Ni5Cu (space group Cmmm) | ML-r2SCAN meta-GGA | shear modulus μ: 94 GPa